# Values estimated by a neural network for materials that may not exist (not calculations)

ML-r²SCAN predicts that HfC on an InAlAs2 (110) substrate has an interfacial energy of 0.91 J/m^2. ML-r²SCAN predicts that Ir on an O-terminated diamond (001) substrate has an interfacial energy of 1.49 J/m^2. ML-r²SCAN gives MoSi2 on an InAs (001) substrate an interfacial energy of 1.89 J/m^2. ML-r²SCAN gives HfB2 on an AlN (0001) substrate an interfacial energy of 2.32 J/m^2. ML-r²SCAN gives Sc5Pb3 on AlSb(001) an interfacial energy of -0.12 J/m^2. ML-r²SCAN gives MgIr2 on an InGaP2 (110) substrate an interfacial energy of 0.34 J/m^2. ML-r²SCAN predicts that HfNi2Ga on a Cd2SeTe (110) substrate has an interfacial energy of 0.43 J/m^2. ML-r²SCAN gives PtAl2 on an InGaAs2 (001) substrate an interfacial energy of 0.90 J/m^2. ML-r²SCAN predicts that HfSi2 on β-Ga2O3(100) has an interfacial energy of -2.05 J/m^2. ML-r²SCAN predicts that PtSi on a GaN (000-1) substrate has an interfacial energy of 1.09 J/m^2. ML-r²SCAN predicts that VRh on InAlAs2(110) has an interfacial energy of 0.46 J/m^2. ML-r²SCAN predicts that IrSn on an AlP (110) substrate has an interfacial energy of 0.81 J/m^2. ML-r²SCAN gives IrSn2 on an InGaP2 (110) substrate an interfacial energy of 0.85 J/m^2. ML-r²SCAN gives NbB2 on β-Ga2O3(010) an interfacial energy of 1.72 J/m^2. ML-r²SCAN predicts that ZrGa2 on AlGaN2(0001) has an interfacial energy of 1.19 J/m^2. ML-r²SCAN gives LaH2 on a N-terminated diamond (001) substrate an interfacial energy of 1.64 J/m^2. ML-r²SCAN predicts that HfSn on a Si (110) substrate, with interfacial P has an interfacial energy of 0.25 J/m^2. ML-r²SCAN gives Lu5Si3 on a GaN (0001) substrate an interfacial energy of -0.45 J/m^2. ML-r²SCAN gives ErGa3 on an InAs (001) substrate an interfacial energy of 0.01 J/m^2. ML-r²SCAN gives ZrGa2 on a 4H-SiC (0001) substrate an interfacial energy of 1.90 J/m^2. ML-r²SCAN predicts that YSn3 on an InGaP2 (001) substrate has an interfacial energy of -0.10 J/m^2. ML-r²SCAN predicts that Y5Si3 on InGaAs2(110) has an interfacial energy of -1.12 J/m^2. ML-r²SCAN gives Pt3Zn on a CdTe (001) substrate an interfacial energy of 0.71 J/m^2. ML-r²SCAN gives LaSi on an AlN (10-10) substrate an interfacial energy of 1.62 J/m^2. ML-r²SCAN gives FeAs on a Cd2SeTe (110) substrate an interfacial energy of 1.23 J/m^2. ML-r²SCAN gives Ti2AlC on an In2AsP (110) substrate an interfacial energy of -0.31 J/m^2. ML-r²SCAN gives Pt2Ge on a c-BN (110) substrate an interfacial energy of 3.67 J/m^2. ML-r²SCAN gives ScAg4 on Ge(001) an interfacial energy of 0.35 J/m^2. ML-r²SCAN gives Sc3Si5 on a CdTe (110) substrate an interfacial energy of 0.20 J/m^2. ML-r²SCAN gives Sc5Pb3 on a Ga2AsP (110) substrate an interfacial energy of -0.91 J/m^2. ML-r²SCAN predicts that RuZn3 on 4H-SiC(000-1) has an interfacial energy of 1.32 J/m^2. ML-r²SCAN predicts that NbO on a GaN (10-10) substrate has an interfacial energy of -0.94 J/m^2.